Neural-network predictions (not calculations).

CaGe2Br6 [P21/c]
functional: ML-HSE06
estimated bandgap: 3.85 eV

β-Al0.5Ga1.5O3/β-Al0.25In0.25Ga1.5O3 on β-Al0.5Ga1.5O3(010)
functional: an ML model of a dielectric-dependent hybrid + SOC
remark: this method failed a lab check
CBM of β-Al₀.₂₅In₀.₂₅Ga₁.₅O₃ relative to β-Al₀.₅Ga₁.₅O₃: -0.53 eV

Ca3La3CdGa3Ge2 [R3m]
functional: ML-r2SCAN
shear elastic modulus: 31.9 GPa

K₄Mg₃Br₉Cl [Pnma]
functional: ML-r2SCAN+rVV10
hole effective mass: 3.4 m_e